Machine-learning estimates for known or invented materials (not simulated directly):

Within ML-r2SCAN meta-GGA, Ga<sub>9</sub>Zn<sub>5</sub>Mg<sub>10</sub> (space group I-4m2) is found to have an interband imaginary permittivity ε″ at 1.5 eV of 42.
Within ML-r2SCAN+rVV10, B<sub>3</sub>H<sub>4</sub>ON<sub>2</sub>As (space group P-1) is found to have an estimated direct gap E<sub>g</sub>^dir of 3.7 eV.